Task: estimate the ML-r2SCAN+rVV10 result for ML h-BN contacted by Sn(100).
Answer: unrelaxed W_sep 0.30 J m-2